Neural-network predictions for real and hypothetical materials (not first-principles results).

CuZnO2 (C2/m), (100) surface, from the bulk band edges / ML-r2SCAN+U / ionization potential 5.16 eV
CsScTeSe (P2₁/m, No. 11), (100) facet, from the bulk band edges / ML-HSE06 / ionization potential 2.67 eV
MgCd3Cu4O8 (C2/c), (311) surface, from the bulk band edges / ML-HSE06 / ionization potential 5.67 eV
NaZnNbO₄ (P4₃22, No. 95), (110) facet, from the bulk band edges / ML-HSE06 / ionization potential 7.02 eV
RbY₃F₁₀ (Fm3̄m, No. 225), (100) facet, from the bulk band edges / ML-r2SCAN / ionization potential 8.12 eV
Cs₁₈Br₁₉ (P1̄, No. 2), (011̄) facet, from the bulk band edges / ML-r2SCAN+rVV10 / ionization potential 4.95 eV
Ba(SH)Br (Pnma, No. 62), (100) facet, from the bulk band edges / ML-HSE06 / ionization potential 6.45 eV
RbSO₄F (P1̄, No. 2), (010) facet, from the bulk band edges / ML-r2SCAN / ionization potential 7.52 eV
Mg₂Si₂As₃P (C2, No. 5), (021) facet, from the bulk band edges / ML-r2SCAN / ionization potential 5.34 eV
Rb₂Co(WO₃)₂·4H₂O (P2₁/c, No. 14), (100) facet, from the bulk band edges / ML-HSE06 / ionization potential 5.14 eV
GeTeS (C2/c, No. 15), (111̄) facet, from the bulk band edges / ML-r2SCAN+rVV10 / ionization potential 5.52 eV
C16H13BrO2S (P-1), (01-1) surface, from the bulk band edges / ML-HSE06 / ionization potential 5.89 eV
Sr5P3H (P63/mcm), (10-10) surface, from the bulk band edges / ML-r2SCAN / ionization potential 4.02 eV
Ca₂Ti₃O₈ (C2/m, No. 12), (100) facet, from the bulk band edges / ML-HSE06 / ionization potential 4.44 eV
Ba3CaSi2 (Ibam), (110) surface, from the bulk band edges / ML-r2SCAN / ionization potential 2.01 eV
SrTiN2 (Pmmn), (001) surface, from the bulk band edges / ML-r2SCAN / ionization potential 2.63 eV
YVO4 (P2/c), (11-1) surface, from the bulk band edges / ML-r2SCAN / ionization potential 7.42 eV
BaLaHf₃Mg₃SiN₉ (Cmce, No. 64), (101) facet, from the bulk band edges / ML-HSE06 / ionization potential 3.92 eV
RbBa₂AcF₈ (I4̄m2, No. 119), (112) facet, from the bulk band edges / ML-r2SCAN / ionization potential 7.98 eV
Mn₂HfO₆ (P3̄1m, No. 162), (0001) facet, from the bulk band edges / ML-r2SCAN+U / ionization potential 8.53 eV
Cs₂Se₂O₆ (P6₃mc, No. 186), (112̄0) facet, from the bulk band edges / ML-r2SCAN / ionization potential 6.88 eV
Rb₂CeCl₈ (P4̄2m, No. 111), (001) facet, from the bulk band edges / ML-HSE06 / ionization potential 7.74 eV
Sb₆SiTe₁₀ (R3̄m, No. 166), (011̄8) facet, from the bulk band edges / ML-r2SCAN+rVV10 / ionization potential 4.41 eV
Zn₅MgO₆ (C2/m, No. 12), (201) facet, from the bulk band edges / ML-r2SCAN+U / ionization potential 5.61 eV
Nb2CoF12 (P-1), (011) surface, from the bulk band edges / ML-r2SCAN+U+rVV10 / ionization potential 9.05 eV
TlMgF3 (P63/mmc), (20-21) surface, from the bulk band edges / ML-HSE06 / ionization potential 7.73 eV
LiInW₂O₈ (C2/c, No. 15), (010) facet, from the bulk band edges / ML-r2SCAN / ionization potential 7.70 eV
CdPtF₆ (R3̄, No. 148), (011̄2) facet, from the bulk band edges / ML-HSE06 / ionization potential 9.86 eV
Cs₂MnCl₄ (I4/mmm, No. 139), (001) facet, from the bulk band edges / ML-r2SCAN+U / ionization potential 5.36 eV
Na₂H₁₇C₂₁S₃N₃ (P1̄, No. 2), (201) facet, from the bulk band edges / ML-r2SCAN+rVV10 / ionization potential 5.24 eV
PrMoO₄Cl (P2₁/c, No. 14), (101̄) facet, from the bulk band edges / ML-HSE06 (remark: 4f levels left out) / ionization potential 8.72 eV
LaBO₃ (Pm3̄m, No. 221), (100) facet, from the bulk band edges / ML-HSE06 / ionization potential 5.92 eV